Estimates for ideal, clean interfaces

Within ML-r2SCAN+rVV10, P21/m HfSe3(001) on I41/a BaMoO4(001) is found to have a work of separation of 0.26 J/m^2.